Values estimated by a neural network (not calculations).

[ML-r2SCAN meta-GGA] amorphous silicon aluminum yttrium oxide (Si0.58Al0.25Y0.17O1.79) (remark: a learned potential made the glass): formation energy per atom (ΔEf) = -3.11 eV/atom
[ML-r2SCAN meta-GGA] amorphous silicon gallium oxide (Si0.63Ga0.37O1.815) (remark: a learned potential made the glass): formation energy per atom (ΔEf) = -2.69 eV/atom
[ML-r2SCAN+D3] amorphous Ge-Se (35 at.% Se, balance Ge) (remark: a learned potential made the glass): formation energy per atom (ΔEf) = -0.05 eV/atom
[ML-r2SCAN+D3] amorphous Sb11Se89 (remark: a learned potential made the glass): formation energy per atom (ΔEf) = 0.05 eV/atom
[ML-r2SCAN meta-GGA] amorphous silicon scandium oxide (Si0.95Sc0.05O1.975) (remark: a learned potential made the glass): formation energy per atom (ΔEf) = -2.95 eV/atom
[ML-r2SCAN meta-GGA] amorphous GeYTaON (16.6 at.% Ge, 16.2 at.% Y, 5.8 at.% Ta, 40.6 at.% O and 20.9 at.% N) (remark: a learned potential made the glass): formation energy per atom (ΔEf) = -2.29 eV/atom
[ML-r2SCAN meta-GGA] amorphous YSiScON (28.6 at.% Y, 11.8 at.% Si, 1.7 at.% Sc, 35.9 at.% O and 22 at.% N) (remark: a learned potential made the glass): formation energy per atom (ΔEf) = -2.73 eV/atom
[ML-r2SCAN+D3] amorphous S-Ge-Se (25 at.% Ge and 5 at.% Se, balance S) (remark: a learned potential made the glass): formation energy per atom (ΔEf) = -0.19 eV/atom
[ML-r2SCAN meta-GGA] amorphous Si54Ta26Y20 oxynitride with 40% N (remark: a learned potential made the glass): formation energy per atom (ΔEf) = -2.28 eV/atom
[ML-r2SCAN+D3] amorphous Te-Ga-Si (25 at.% Ga and 9 at.% Si, balance Te) (remark: a learned potential made the glass): formation energy per atom (ΔEf) = -0.15 eV/atom
[ML-r2SCAN+D3] amorphous Se-Sb-Sn-S (15 at.% Sb, 9 at.% Sn and 3 at.% S, balance Se) (remark: a learned potential made the glass): formation energy per atom (ΔEf) = -0.09 eV/atom
[ML-r2SCAN+D3] amorphous Te-Si-Sb-As (15 at.% Si, 8 at.% Sb and 8 at.% As, balance Te) (remark: a learned potential made the glass): formation energy per atom (ΔEf) = 0.05 eV/atom
[ML-r2SCAN meta-GGA] amorphous Si97Sc3 oxide (remark: a learned potential made the glass): formation energy per atom (ΔEf) = -2.93 eV/atom
[ML-r2SCAN+D3] amorphous S-Ge-Ga (39 at.% Ge and 21 at.% Ga, balance S) (remark: a learned potential made the glass): formation energy per atom (ΔEf) = -0.28 eV/atom
[ML-r2SCAN meta-GGA] amorphous SiAlON (23.4 at.% Si, 15.6 at.% Al, 42.7 at.% O and 18.3 at.% N) (remark: a learned potential made the glass): formation energy per atom (ΔEf) = -2.35 eV/atom
[ML-r2SCAN meta-GGA] amorphous Si61Sr34Ti5 oxide (remark: a learned potential made the glass): formation energy per atom (ΔEf) = -3.09 eV/atom
[ML-r2SCAN+D3] amorphous Ge16Sb13Te48Se23 (remark: a learned potential made the glass): formation energy per atom (ΔEf) = -0.03 eV/atom
[ML-r2SCAN+D3] amorphous Ga23Se77 (remark: a learned potential made the glass): formation energy per atom (ΔEf) = -0.26 eV/atom
[ML-r2SCAN meta-GGA] amorphous silicon lanthanum zinc oxide (Si0.56La0.35Zn0.09O1.735) (remark: a learned potential made the glass): formation energy per atom (ΔEf) = -3.17 eV/atom
[ML-r2SCAN meta-GGA] amorphous tantalum titanium silicon oxide (Ta0.46Ti0.29Si0.25O2.23) (remark: a learned potential made the glass): formation energy per atom (ΔEf) = -2.90 eV/atom
[ML-r2SCAN+D3] amorphous S-As-Si (16 at.% As and 11 at.% Si, balance S) (remark: a learned potential made the glass): formation energy per atom (ΔEf) = -0.20 eV/atom
[ML-r2SCAN+D3] amorphous S-Ge-Si-Te-Sb (20 at.% Ge, 16 at.% Si, 9 at.% Te and 8 at.% Sb, balance S) (remark: a learned potential made the glass): formation energy per atom (ΔEf) = -0.32 eV/atom
[ML-r2SCAN meta-GGA] amorphous As51Ti27Sc22 oxide (remark: a learned potential made the glass): formation energy per atom (ΔEf) = -2.54 eV/atom
[ML-r2SCAN+D3] amorphous As24Ga4Si5S67 (remark: a learned potential made the glass): formation energy per atom (ΔEf) = -0.17 eV/atom